compound & symmetry & functional & remark & result \\
\hline
Zr3Ir4 & R-3 & ML-r2SCAN meta-GGA & - & formation energy -0.85 eV atom⁻¹ \\
monoclinic HfScB₂₀W₆ & Pc, no. 7 & ML-r2SCAN meta-GGA & - & formation energy -0.39 eV atom⁻¹ \\
orthorhombic Ba₂BiAlS₅ & Cmc2₁, no. 36 & ML-r2SCAN meta-GGA & - & effective mass (holes) 1.22 mₑ \\
monoclinic ZnBe₄Se₄S & P2₁, no. 4 & ML-r²SCAN+rVV10 & without LO-TO splitting & top zone-centre optical mode 597 cm-1 \\